Machine-learning estimates, not calculations

Formula, Space group, System, Functional, Remark, Result
polar orthorhombic HfO2, -, nearest-neighbor pair of Ti in place of one Hf atom and a Ta_Hf substitution, surrogate HSE06, shallow levels aren't counted, ε(-3/-4) measured down from the conduction band edge 0.57 eV
monoclinic ZrO2, P21/c, nearest-neighbour pair of substitutional In on the Zr site and Ba occupying one Zr site, ML-estimated HSE06, -, neutral binding energy 1.06 eV